Estimated by a model fitted to DFT

Compound  Space group  System  Method  Remark  Result
diamond cubic Si  -  single Te atom replacing Si paired with the Cl-on-Si substitution at nearest-neighbour distance  ML-predicted HSE06  shallow levels aren't counted  +2/+1 thermodynamic level below the CBM 0.67 eV
bulk 2H-MoS2  -  Fe in place of one Mo atom beside Cl on the S site  estimated HSE06  -  binding energy (positive if they attract) (Fermi level at the valence band's top) 0.11 eV
β-Ga2O3  -  Ag_Ga-Ca_Ga complex  surrogate HSE06  -  association energy for Ag_Ga(0) + Ca_Ga(-1) → Ag_Ga–Ca_Ga(-1) 0.3 eV
HfZrO4  Pc  Sb_Zr substitution beside C at an O site, an ordered alloy  estimated HSE06  shallow levels aren't counted  ε(+7/+5) − E_V 1.91 eV